A fitted model's guesses for known or invented materials (not first-principles results):

| formula | method | remark | result |
|---|---|---|---|
| a-Be<sub>2</sub>Ga<sub>2</sub>O<sub>5</sub> on a monolayer WSe<sub>2</sub> substrate | ML-r2SCAN with hybrid band edges | a learned potential made the glass; this method failed a lab check | conduction-band offset ΔE<sub>c</sub> (Be<sub>2</sub>Ga<sub>2</sub>O<sub>5</sub> relative to WSe<sub>2</sub>) 0.68 eV |
| a-La<sub>0.8</sub>Sr<sub>0.2</sub>O<sub>1.4</sub> on a 4H-SiC substrate | ML-r2SCAN with hybrid band edges | a learned potential made the glass; this method failed a lab check | conduction-band offset ΔE<sub>c</sub> (La<sub>0.8</sub>Sr<sub>0.2</sub>O<sub>1.4</sub> relative to 4H-SiC) -0.14 eV |